As a reference point, Si0.9Al0.1O1.972H0.016 has an ML-estimated modulus of rigidity of 47.1 GPa. Students should remember that Cr0.57Mo0.43B2 has an ML-estimated shear modulus of 210 gigapascals.